Task: estimate the ML-r2SCAN with HSE06 band edges result for the Al_Si defect in monoclinic BaSi(PO4)2 (C2/m) (remark: further charges may be stable).
Answer: (0/−1) level relative to the valence band maximum 1.50 eV

Q: What does ML-DD-RSH-CAM give for the Zr_Mg defect in cubic magnesium zirconate (Pm-3m) (remark: further charges may be stable)?
A: The (0/−1) level relative to the valence band maximum is 4.86 eV.

Task: estimate the ML-r2SCAN with HSE06 band edges result for the H_i defect in trigonal Ba5Pd2O9 (P321) (remark: further charges may be stable).
Answer: (0/−1) level relative to the valence band maximum 2.19 eV

Task: estimate the ML-HSE06 result for the Zr_Sr defect in rhombohedral strontium zirconate (R3m) (remark: further charges may be stable).
Answer: (0/−1) level relative to the valence band maximum 4.94 eV